Surrogate-model predictions

Formula	Symmetry	Case	Functional	Result
gallium(III) nitride	-	Li_{Ga}-Ag_{Ga} pair	estimated HSE06	binding energy (positive if they attract) (between neutral defects) 1.19 eV
monoclinic hafnium dioxide	P21/c, No. 14	Na_{i}-F_{O} pair	surrogate HSE06	binding energy (positive if they attract) (F_O(-1) + Na_i(-1) → F_O–Na_i(-2)) 0.63 eV
zincblende boron nitride	-	Ca_{B}-Be_{B} pair	ML-estimated HSE06	binding energy (positive if they attract) (Be_B(-1) + Ca_B(0) → Be_B–Ca_B(-1)) 0.34 eV
rutile TiO2	P42/mnm	Li on Ti's site next to a vacancy of O	ML-estimated HSE06	binding energy (positive if they attract) (Li_Ti(-1) + v_O(+2) → Li_Ti–v_O(+1)) 0.62 eV
wurtzite ZnO	P63mc	Cl on O's site next to interstitial Ni	estimated HSE06	binding energy (positive if they attract) (Cl_O(+1) + Ni_i(+2) → Cl_O–Ni_i(+3)) -1.14 eV
silicon	-	Fe_{i}-Co_{i} pair	surrogate HSE06	binding energy (positive if they attract) (Co_i(+1) + Fe_i(+1) → Co_i–Fe_i(+2)) -0.18 eV
molybdenite (molybdenum(IV) sulfide)	P63/mmc, No. 194	W_{Mo}-Cu_{Mo} pair	ML-estimated HSE06	binding energy (positive if they attract) (Cu_Mo(0) + W_Mo(0) → Cu_Mo–W_Mo(0)) -0.07 eV
monoclinic ZrO2	P21/c	Cl on O's site next to Hf on Zr's site	surrogate HSE06	binding energy (positive if they attract) (Fermi level at mid-gap) 0 eV
α-quartz germanium oxide	P3121, No. 152	N_{O}-Ba_{Ge} pair	ML-predicted HSE06	binding energy (positive if they attract) (Ba_Ge(+1) + N_O(+1) → Ba_Ge–N_O(+2)) 3.24 eV
4H-silicon carbide	-	S_{C}-Be_{C} pair	surrogate HSE06	binding energy (positive if they attract) (between neutral defects) 5.04 eV
germanium	-	Te_{Ge}-Cl_{Ge} pair	ML-predicted HSE06	binding energy (positive if they attract) (Fermi level at the valence band's top) 0.19 eV
alpha-aluminium oxide	-	Ge_{Al}-As_{Al} pair	ML-estimated HSE06	binding energy (positive if they attract) (As_Al(-2) + Ge_Al(-3) → As_Al–Ge_Al(-5)) -0.59 eV
zinc-blende GaAs	F-43m	P on As's site next to Te on As's site	ML-estimated HSE06	binding energy (positive if they attract) (Fermi level at the conduction band's bottom) 0.01 eV
quartz (silicon dioxide)	P3221, No. 154	P_{Si}-As_{O} pair	ML-estimated HSE06	binding energy (positive if they attract) (Fermi level at mid-gap) 2.33 eV
IGZO	P2/m, No. 10	complex formed by the vanadium interstitial and an O monovacancy, an ordered alloy	surrogate HSE06	binding energy (positive if they attract) (Fermi level at the conduction band's bottom) 0.85 eV
monoclinic gallia	-	Ti_{Ga}-Br_{O} pair	ML-HSE06	binding energy (positive if they attract) (between neutral defects) -0.04 eV
cadmium telluride	-	P_{Te}-As_{Te} pair	ML-estimated HSE06	binding energy (positive if they attract) (As_Te(+1) + P_Te(-1) → As_Te–P_Te(0)) 0.59 eV
beta-silicon nitride	-	Lu_{Si}-C_{N} pair	estimated HSE06	binding energy (positive if they attract) (C_N(+1) + Lu_Si(+1) → C_N–Lu_Si(+2)) 1.14 eV